In0.625Al0.0625Ga0.3125As/MgS on GaAs(110) by ML-HSE06 + SOC (remark: this method failed a lab check) => VBO (In0.625Al0.0625Ga0.3125As relative to MgS) 2.54 eV
InAs/In0.5Ga0.5P0.75Sb0.25 on GaAs(001) by ML-HSE06 + SOC (remark: this method failed a lab check) => VBO (InAs relative to In0.5Ga0.5P0.75Sb0.25) 0.13 eV